Predictions of a model fitted to DFT for real and hypothetical materials (not calculations):

ML-r2SCAN+rVV10 gives monoclinic Cs4InPoPSe2O3 in Cc (T = 300 K) an isotopically pure lattice thermal conductivity of 0.38 W m-1 K-1.
ML-r²SCAN gives crystalline NbTaN2 on a-HfO2, with 7 interfacial O atoms per nm² (remark: a learned potential made the glass) a rigid work of separation of 4.37 J/m^2.
ML-r²SCAN gives the (C_K + K_C) defect complex in hexagonal KC6 in P6_3/mmc (charge: 0) a close anti-site pair energy of 7.57 eV.
ML-r2SCAN+rVV10 with HSE06 band edges predicts that the P4/nmm WO3(001)/I4/mmm Ba2ZrO4(001) heterojunction has a valence band offset Ev(film) − Ev(substrate) of -1.60 eV.
ML-r²SCAN predicts that a-Sn0.43Ga0.25Hf0.23Ge0.09Ox (remark: a learned potential made the glass) has a low-frequency dielectric constant of 14.2.
ML-r²SCAN predicts that orthorhombic Zr3Al2Si in Fddd (remark: without LO-TO splitting) has a highest-frequency Γ mode without LO–TO splitting of 404 cm⁻¹.
ML-HSE06 with spin–orbit coupling predicts that the interface of AlxGa1−xN (x = 0.0625) with InxGa1−xN (x = 0.25), (0001) orientation, at the in-plane lattice constant of Al0.625Ga0.375N (remark: this method failed a lab check) has a valence band offset Ev(first layer) − Ev(second layer) of -0.37 eV.
ML-r2SCAN+U predicts that monoclinic LiNiF4 in C2/m has an αV/3 at 300 K of 22.7 ppm/°C.
ML-DD-RSH-CAM gives a Mg-on-La substitution (MgLa) in orthorhombic LaSb3O9 in Cmcm (remark: further charges may be stable) an acceptor level (0/−) above Ev of 2.01 eV.
ML-r2SCAN+rVV10 predicts that a-La0.65Zn0.19Ga0.16Ox (remark: a learned potential made the glass) has an elastic modulus (E) of 81 GPa.
ML-r²SCAN gives a-Si-Sc-Y-O-N (cation ratio Si:Sc:Y = 60:24:16, N/(N+O) = 0.18) (remark: a learned potential made the glass) an estimated Eg (with band tails) of 3.59 eV.
ML-r2SCAN+rVV10 predicts that the (101) surface of Na2ZnGeSe4 in I-4 has a surface energy γ of 0.41 J/m^2.